Please note that all values here are machine-learned estimates of the indicated method's results, not actual calculations or measurements. Some random noise has been added.

At the ML-estimated r²SCAN+rVV10 level, the relaxed adhesion energy (work per area to split the interface, minimized over which surface keeps the impurity) for a layer of Ag(001) on a substrate of ZrO₂(001) (tetragonal zirconia type) with 12.4 atoms of F per square nanometre sandwiched between them (remark: this method failed a lab check: a work of adhesion's change between two substrates) is 1.22 J/m².
For a system consisting of a film of Sn(100) on FeSi-type CoSi(110) with F at 1/2 monolayer coverage at the interface (remark: this method has passed no lab check, and failed one on pairs that react), the ML-estimated r²SCAN+rVV10 interfacial work of separation is 1.0 J/m².
In this work, the interfacial work of separation for the interface between TiN(001) and TaN-ended ε-Fe2N-type Ta₂N(-12-11) containing 0.08 ML of B (remark: this method has passed no lab check, and failed one on pairs that react) at the ML-estimated r²SCAN+rVV10 level is about 3.2 J/m².
The predicted work of separation (relaxed, with the impurity staying on whichever surface gives the lower energy) for a film of Ru(0001) on In₂O₃(0001) (corundum type) with N at an areal density of 3.8 nm^-2 at the interface (remark: not checked against measurements), using ML-estimated DFT (r2SCAN), is 0.3 J/m².
Here the interfacial work of separation (both surfaces relaxed, impurity retained by the one that binds it more strongly) for a film of Ir(001) on Fe2P-type Pd₂Si(0001) with 3.7e14 atoms/cm² of C at the interface (remark: this method has passed no lab check, and failed one on pairs that react) is given by ML-estimated r²SCAN+rVV10 as about 3.4 J/m².
Entry for the La(111)/W-ended tungsten carbide-type WC(0001) interface after the addition of B at a dose of 9.1e14 cm^-2 (remark: this method has passed no lab check, and failed one on pairs that react): ML-estimated r²SCAN+rVV10 relaxed adhesion energy (work per area to split the interface, minimized over which surface keeps the impurity) = 3.72 J/m².
The ML-estimated DFT (r2SCAN) result for the relaxed separation work (lower of the values for leaving the impurity on the film or on the substrate) of the Au(001)/O-ended delafossite-type PtCoO₂(0001) interface after the addition of C at 0.40 monolayer coverage (remark: not checked against measurements) is about 1.18 J/m².
Here the relaxed separation work (lower of the values for leaving the impurity on the film or on the substrate) for the Pb(001)-on-C40-type TaSi₂(11-21) interface carrying a sheet density of 1.2e15 Zr atoms per cm² (remark: not checked against measurements) is given by ML-estimated DFT (r2SCAN) as 1.84 J/m².
Question: For Au(111) deposited over S impurities at 6.2e14 cm⁻² on rock salt-type HfN(110) (remark: not checked against measurements), what is the relaxed work of separation (impurity left on the energetically preferred surface) in ML-estimated DFT (r2SCAN)? Answer: 0.03 J/m².
Based on ML-estimated r²SCAN+rVV10, the relaxed separation work (lower of the values for leaving the impurity on the film or on the substrate) for Mo-ended A15-type Mo₃Si(001) covered first with Ti impurities at 4.9e14 cm⁻² and then with CoAl(110) (remark: this method has passed no lab check, and failed one on pairs that react) is estimated at 3.5 J/m².
The ML-estimated r²SCAN+rVV10 film-substrate work of separation (including relaxation, with the impurity remaining on the surface where it is more stable) for the interface between Pb(111) and Hf-ended aluminium diboride-type HfB₂(0001) containing 9.2 atoms of B per square nanometre (remark: this method has passed no lab check, and failed one on pairs that react) is 2.2 J/m².
In the ML-estimated DFT (r2SCAN) description of Re(0001) on monoclinic tungsten trioxide-type WO₃(010) with an amount of F equivalent to 0.59 ML where the two meet (remark: not checked against measurements), the film-substrate work of separation (including relaxation, with the impurity remaining on the surface where it is more stable) is 0.9 J/m².
As for the interface between Rh(001) and spinel-type ZnGa₂O₄(001) containing 4.3 C atoms per square nanometre (remark: not checked against measurements), the interfacial work of separation (both surfaces relaxed, impurity retained by the one that binds it more strongly) with ML-estimated DFT (r2SCAN) comes out at 0.7 J/m².
With the ML-estimated r²SCAN+rVV10 functional, the relaxed separation work (lower of the values for leaving the impurity on the film or on the substrate) for the Au(001)/rutile-type IrO₂(101) junction incorporating O at an areal density of 5.1 nm^-2 (remark: this method has passed no lab check, and failed one on pairs that react) works out to 1.4 J/m².
With the ML-estimated DFT (r2SCAN) functional, the work of separation for bixbyite-type Sc₂O₃(110) covered first with Si at 1.88 monolayer coverage and then with Ba(110) (remark: not checked against measurements) works out to 0.60 J/m².
Result for the AgMg(110)/ZrO₂(111) (baddeleyite type) interface after the addition of 9.4e14 S atoms per square centimetre (remark: this method failed a lab check: a work of adhesion's change between two substrates), ML-estimated r²SCAN+rVV10 level, interfacial work of separation (both surfaces relaxed, impurity retained by the one that binds it more strongly): 0.65 J/m².
